Estimated by a model fitted to DFT

Within ML-estimated r²SCAN+rVV10, A15 Nb3Te(110) grown on cubic TiCoSb(110) (remark: this method failed a lab check: work of separation) is found to have a work of separation of 3.59 J/m².